Estimates for ideal, clean interfaces

crystal & theory & remark & separation work [J/m2] \\
\hline
Pn-3m Cu2O(111) on P-3m1 MgBe2N2(0001) & ML-estimated r²SCAN+rVV10 & - & 1.54 \\
body-centered tetragonal In(001) on a cubic LaPt$_{2}$(111) substrate & ML-estimated r²SCAN+rVV10 & - & 2.26 \\
hexagonal Be(0001) on a tetragonal CoGa$_{3}$(111) substrate & ML-estimated r²SCAN+rVV10 & - & 2.23 \\
tetragonal Cr$_{5}$B$_{3}$(112) on a rhombohedral CdCN$_{2}$(11$\bar{2}$0) substrate & ML-estimated r²SCAN+rVV10 & this method failed a lab check: work of separation & 2.11 \\